Estimated by a model fitted to DFT

Compound & Space group & Case & Theory & Remark & Result \\
\hline
monoclinic ZrO2 & P21/c & Ba on Zr's site next to Zn on Zr's site & estimated hybrid DFT (HSE06) & - & binding energy (positive if they attract) (Ba_Zr(0) + Zn_Zr(-2) → Ba_Zr–Zn_Zr(-2)) 1.69 eV \\
bulk 2H-MoS₂ & - & Nbᵢ diffusion, q = +3 & estimated hybrid DFT (HSE06) & - & migration barrier 1.49 eV \\
bixbyite In₂O₃ & - & V_O-mediated C_O diffusion, q = 0 & estimated hybrid DFT (HSE06) & - & migration barrier 2.11 eV \\
diamond cubic Si & Fd-3m & Se on Si's site next to interstitial F & ML-predicted hybrid DFT (HSE06) & - & binding energy (positive if they attract) (between neutral defects) 1.52 eV \\
4H-SiC & No. 186 & interstitial Co adjacent to C-site Ag & estimated hybrid DFT (HSE06) & - & binding energy (positive if they attract) (Fermi level at mid-gap) 1.85 eV \\
zinc-blende GaSb & No. 216 & interstitial Cr adjacent to Sb-site Si & ML-predicted hybrid DFT (HSE06) & - & binding energy (positive if they attract) (between neutral defects) 0.93 eV \\
zinc-blende InP & F-43m & B on In's site next to P on In's site & ML-estimated hybrid DFT (HSE06) & - & binding energy (positive if they attract) (Fermi level at the valence band's top) 0.02 eV \\
MgO & Fm-3m & Ba on Mg's site next to Ca on Mg's site & ML-predicted hybrid DFT (HSE06) & shallow levels aren't counted & transition level above valence band (+2/+1) 0.16 eV \\
monoclinic HfO₂ & - & V_O-mediated Te_O diffusion, q = 0 & ML-DFT (r2SCAN) & - & migration barrier 3.29 eV \\
rutile SnO2 & P42/mnm & Cl on O's site next to interstitial O & ML-hybrid DFT (HSE06) & - & binding energy (positive if they attract) (between neutral defects) 0.99 eV \\
α-quartz SiO₂ & No. 154 & O-site S adjacent to Si-site Be & ML-predicted hybrid DFT (HSE06) & shallow levels aren't counted & transition level above valence band (-1/-2) 4.65 eV \\
wurtzite AlN & - & Feᵢ diffusion, q = +1 & ML-estimated hybrid DFT (HSE06) & - & migration barrier 1.25 eV \\
argutite (GeO₂) & - & Ge-site Ni adjacent to Ge-site La & estimated hybrid DFT (HSE06) & shallow levels aren't counted & transition level above valence band (-1/-2) 1.91 eV \\
wurtzite ZnO & No. 186 & interstitial Li adjacent to Zn-site Ca & ML-estimated hybrid DFT (HSE06) & - & binding energy (positive if they attract) (between neutral defects) 0.06 eV \\
hexagonal La₂O₃ & No. 164 & La-site Sr adjacent to O-site As & ML-estimated hybrid DFT (HSE06) & shallow levels aren't counted & transition level above valence band (+6/+4) 1.16 eV \\
CuAu-I ordered In₀.₅Ga₀.₅As & No. 115 & Ga-site W adjacent to In-site Mg, ordered arrangement of the alloy atoms & estimated hybrid DFT (HSE06) & - & binding energy (positive if they attract) (Mg_In(-1) + W_Ga(+1) → Mg_In–W_Ga(0)) 0.28 eV \\
InGaZnO₄ (indium gallium zinc oxide) & No. 10 & O self-interstitial adjacent to a vacancy on the In sublattice, ordered arrangement of the alloy atoms & ML-hybrid DFT (HSE06) & shallow levels aren't counted & transition level below conduction band (-1/-2) 1.22 eV \\
bromellite (BeO) & - & interstitial F adjacent to Be-site Mg & estimated hybrid DFT (HSE06) & shallow levels aren't counted & transition level above valence band (-1/-3) 9.02 eV \\
β-Si3N4 & P63/m & Ge on Si's site next to P on Si's site & ML-estimated hybrid DFT (HSE06) & shallow levels aren't counted & transition level above valence band (-1/-3) 4.99 eV \\
C & No. 227 & interstitial N adjacent to a substitutional Mg dopant & ML-predicted hybrid DFT (HSE06) & shallow levels aren't counted & transition level above valence band (+1/0) 1.66 eV \\
h-BN & No. 194 & interstitial Co adjacent to B-site Zn & ML-estimated hybrid DFT (HSE06) & shallow levels aren't counted & transition level above valence band (0/-1) 5.35 eV \\
zinc-blende Si₀.₅Ge₀.₅ & - & vacancy on the Ge sublattice adjacent to Ge-site Sn, ordered arrangement of the alloy atoms & ML-estimated hybrid DFT (HSE06) & - & binding energy (positive if they attract) (Sn_Ge(0) + v_Ge(0) → Sn_Ge–v_Ge(0)) 0.46 eV \\
zinc-blende ZnTe & - & Siᵢ diffusion, q = 0 & ML-predicted hybrid DFT (HSE06) & - & migration barrier 0.59 eV \\
beta-Ga₂O₃ & No. 12 & O-site Cl adjacent to O-site As & ML-hybrid DFT (HSE06) & shallow levels aren't counted & transition level above valence band (+6/+4) 0.79 eV \\
antiferrodistortive SrTiO₃ & - & interstitial H adjacent to Sr-site Re & ML-hybrid DFT (HSE06) & - & binding energy (positive if they attract) (Re_Sr(0) + H_i(+1) + e⁻ → Re_Sr–H_i(0)) 0.52 eV \\
hafnon (HfSiO₄) & - & interstitial Ni adjacent to Hf-site Na & ML-hybrid DFT (HSE06) & - & binding energy (positive if they attract) (between neutral defects) 6.94 eV \\
ZrSiO₄ & No. 141 & Si-site Mg adjacent to Si-site Al & ML-estimated hybrid DFT (HSE06) & - & binding energy (positive if they attract) (Al_Si(-1) + Mg_Si(+1) → Al_Si–Mg_Si(0)) 0.78 eV \\
rutile TiO₂ & - & V_O-mediated I_O diffusion, q = +1 & ML-estimated hybrid DFT (HSE06) & - & migration barrier 2.78 eV \\
wurtzite GaN & P63mc & Al on Ga's site next to Re on Ga's site & surrogate hybrid DFT (HSE06) & - & binding energy (positive if they attract) (between neutral defects) 0.02 eV \\
HfZrO4 & Pc & P on Zr's site next to Sr on Hf's site, an ordered alloy & surrogate hybrid DFT (HSE06) & shallow levels aren't counted & transition level above valence band (-1/-3) 4.71 eV \\
bixbyite Sc₂O₃ & - & V_Sc-mediated As_Sc diffusion, q = -1 & surrogate hybrid DFT (HSE06) & - & migration barrier 2.58 eV \\
2H-WSe₂ & - & Se-site O adjacent to W-site Mg & estimated hybrid DFT (HSE06) & shallow levels aren't counted & transition level above valence band (-2/-3) 1.18 eV \\